Calculated results with some random noise added

monoclinic HfO$_{2}$, scandium atom occupying a hafnium lattice site complexed with a lithium interstitial defect by approximate hybrid DFT (HSE06) => binding energy E$_{b}$ for $\mathrm{Sc_{Hf}}^{×}$ + $\mathrm{Li_{i}}^{•}$ -> ($\mathrm{Sc_{Hf}}$-$\mathrm{Li_{i}}$)$^{•}$ (energy released on pairing) 0.21 eV
low quartz (SiO$_{2}$), zirconium atom occupying a silicon lattice site complexed with a native oxygen interstitial by approximate hybrid DFT (HSE06) => binding energy E$_{b}$ for $\mathrm{Zr_{Si}}^{×}$ + $\mathrm{O_{i}}^{×}$ -> ($\mathrm{Zr_{Si}}$-$\mathrm{O_{i}}$)$^{×}$ (energy released on pairing) 0.57 eV
wurtzite GaN (P63mc), Si on Ga's site next to a vacancy of N by approximate hybrid DFT (HSE06) => binding energy E$_{b}$ for neutral pair from neutral constituents (energy released on pairing) -0.24 eV
rhombohedral TaLiO$_{3}$, $\mathrm{B_{i}}$ migration, charge state +3 by approximate hybrid DFT (HSE06) => migration energy along [1 2 $\bar{1}$] 1.8 eV
hexagonal La$_{2}$O$_{3}$, germanium atom occupying a lanthanum lattice site complexed with a vacancy on the oxygen sublattice by approximate hybrid DFT (HSE06) => binding energy E$_{b}$ for $\mathrm{Ge_{La}}$′ + $\mathrm{V_{O}}^{••}$ -> ($\mathrm{Ge_{La}}$-$\mathrm{V_{O}}$)$^{•}$ (energy released on pairing) 1.51 eV
ZrSiO$_{4}$ (I4$_{1}$/amd), vacancy on the oxygen sublattice by approximate hybrid DFT (HSE06) => (2+/0) defect level above the top of the valence band 3.07 eV
cubic Y2O3 (Ia-3), Si on Y's site next to a vacancy of O by approximate hybrid DFT (HSE06) => binding energy E$_{b}$ for $\mathrm{Si_{Y}}^{•}$ + $\mathrm{V_{O}}^{×}$ -> ($\mathrm{Si_{Y}}$-$\mathrm{V_{O}}$)$^{•}$ (energy released on pairing) 0.72 eV
Ga2O3 (C2/m), Mg migration by the vacancy mechanism, β-phase, on Ga's site, paired with a vacancy of Ga, charge -4 by approximate hybrid DFT (HSE06) (remark: The guest and the vacancy have formal charges of one sign, so they may repel, and be kept together only by the definition) => migration energy along [0 1 0] 1.79 eV
θ-Al$_{2}$O$_{3}$, hafnium atom occupying an aluminum lattice site complexed with a nitrogen atom occupying an oxygen lattice site by approximate hybrid DFT (HSE06) => binding energy E$_{b}$ for $\mathrm{Hf_{Al}}^{•}$ + $\mathrm{N_{O}}$′ -> ($\mathrm{Hf_{Al}}$-$\mathrm{N_{O}}$)$^{×}$ (energy released on pairing) 1.35 eV
Mo, molybdenum-vacancy-assisted migration of molybdenum-site gold by approximate DFT (r2SCAN) => ΔE$_{m}$ for 3D migration 1.73 eV
β-Si$_{3}$N$_{4}$, boron atom occupying a silicon lattice site complexed with a carbon atom occupying a nitrogen lattice site by approximate hybrid DFT (HSE06) => (2+/+) defect level above the top of the valence band 0.22 eV
CaF2 (Fm-3m), Cd migration by the vacancy mechanism, fluorite-type, on Ca's site, paired with a vacancy of Ca, charge -2 by approximate DFT (r2SCAN) => ΔE$_{m}$ for 3D migration 2.41 eV
c-In$_{2}$O$_{3}$, gallium atom occupying an indium lattice site complexed with a nitrogen atom occupying an oxygen lattice site by approximate hybrid DFT (HSE06) (remark: the host may rearrange around Ga_In–N_O(+4)) => (4+/3+) defect level below the bottom of the conduction band 2.4 eV
zincblende BAs, $\mathrm{Ge_{i}}$ migration, charge state 0 by approximate hybrid DFT (HSE06) => ΔE$_{m}$ for 3D migration 2.29 eV
4H-SiC (P6$_{3}$mc), vacancy on the carbon sublattice complexed with a vacancy on the silicon sublattice by approximate hybrid DFT (HSE06) (remark: v_Si can rearrange into a lower defect) => binding energy E$_{b}$ for $\mathrm{V_{C}}^{×}$ + $\mathrm{V_{Si}}$′′′ -> ($\mathrm{V_{C}}$-$\mathrm{V_{Si}}$)′′′ (energy released on pairing) 3.28 eV
AlN, gallium atom occupying an aluminum lattice site complexed with a vacancy on the nitrogen sublattice by approximate hybrid DFT (HSE06) => binding energy E$_{b}$ for $\mathrm{Ga_{Al}}^{×}$ + $\mathrm{V_{N}}^{•••}$ -> ($\mathrm{Ga_{Al}}$-$\mathrm{V_{N}}$)$^{•••}$ (energy released on pairing) 0.66 eV